Estimated by a model fitted to DFT

ML-HSE06 predicts that the (Fe(i) + Mn(i)) complex in Si has a binding energy (neutral pair from neutral constituents, positive if bound) of 0.57 eV.

ML-estimated HSE06 predicts that the (F(i) + N(i)) complex in alpha-quartz SiO2 has a binding energy (n-type limit, EF = Ec, positive if bound) of -0.5 eV.